Approximate values: calculated results with some random noise added.

We report the approximate HSE complex binding energy for Fermi level in the middle of the gap (positive if bound) for the complex formed by Ga on a lattice site and Si on a lattice site in α-germanium as about -0.08 eV.
Note that the approximate PBE0 complex binding energy for Zr_{Y} (q = -1) + Zr_{Y} (q = 0) → (Zr_{Y}-Zr_{Y}) (q = -1) (positive if bound) for Zr on Y's site next to Zr on Y's site in cubic Y2O3 (Ia-3) is about -0.02 eV.
Note that the approximate PBE0 complex binding energy for Al_{Hf} (q = -1) + Ga_{Hf} (q = -3) → (Al_{Hf}-Ga_{Hf}) (q = -4) (positive if bound) for Al on Hf's site next to Ga on Hf's site in HfZrO4 (Pc, an ordered alloy) (remark: some electrons of Al_Hf–Ga_Hf(-4) may be the host's own; Al_Hf–Ga_Hf(-4) may not be converged; some electrons of Ga_Hf(-3) may be the host's own; the host may rearrange around Ga_Hf(-3)) is 0.32 eV.
Our approximate r²SCAN estimate of the complex binding energy for Al_{Si} (q = -1) + La_{Zr} (q = -1) → (Al_{Si}-La_{Zr}) (q = -2) (positive if bound) for the complex formed by an Al substitutional on Si and a La substitutional on Zr in zirconium silicate (ZrSiO4) (I4_1/amd, tetragonal) is about -0.33 eV.
Question: For the complex formed by a F substitutional on O and a N substitutional on O in α-tin monoxide, what is the complex binding energy for Fermi level at the conduction band minimum (positive if bound) in approximate HSE? Answer: 0.5 eV.
Note on the complex formed by a Si substitutional on Hf and N in an interstitial position in baddeleyite-type hafnium oxide (remark: N_i can rearrange into a lower defect): complex binding energy for Si_{Hf} (q = 0) + N_{i} (q = +3) → (Si_{Hf}-N_{i}) (q = +3) (positive if bound) with approximate HSE is 2.54 eV.
[approximate PBE0] The complex binding energy for C_{N} (q = -1) + Ti_{Si} (q = 0) → (C_{N}-Ti_{Si}) (q = -1) (positive if bound) for the complex formed by a C substitutional on N and a Ti substitutional on Si in β-silicon nitride is about -0.11 eV.
[approximate HSE] The complex binding energy for Ag_{Cd} (q = 0) + P_{Te} (q = -1) → (Ag_{Cd}-P_{Te}) (q = -1) (positive if bound) for the complex formed by an Ag substitutional on Cd and a P substitutional on Te in zincblende cadmium telluride is about 0.07 eV.
Within approximate PBE0, the complex binding energy for C_{O} (q = +4) + La_{Zr} (q = -1) → (C_{O}-La_{Zr}) (q = +3) (positive if bound) for the complex formed by a C substitutional on O and a La substitutional on Zr in ordered Hf0.5Zr0.5O2 (Pc, monoclinic, an ordered alloy) (remark: the host may rearrange around C_O–La_Zr(+3); the host may rearrange around C_O(+4)) comes to about 0.61 eV.
The short answer is that the approximate r²SCAN complex binding energy for Mg_{Hf} (q = -2) + W_{Hf} (q = +2) → (Mg_{Hf}-W_{Hf}) (q = 0) (positive if bound) for the complex formed by a Mg substitutional on Hf and a W substitutional on Hf in monoclinic hafnium oxide is about 1.89 eV.
